Machine-learning estimates, not calculations

Within estimated r2SCAN+rVV10, a film of Au(100) on AuI(001) (remark: this method failed a lab check: work of separation) is found to have a work per unit area to separate the interface into two free surfaces of 0.46 J m-2. a film of Ni₂B(101) on TiB₂(10-12) was studied in estimated r2SCAN+rVV10, where its work per unit area to separate the interface into two free surfaces equals 4.5 J m-2. a film of Na₂O(110) on CdTe(110) was studied in estimated r2SCAN+rVV10, where its work per unit area to separate the interface into two free surfaces equals 0.47 J m-2. a film of AcH₂(110) on NiAl(110) was studied in estimated r2SCAN+rVV10, where its work per unit area to separate the interface into two free surfaces equals 1.78 J m-2.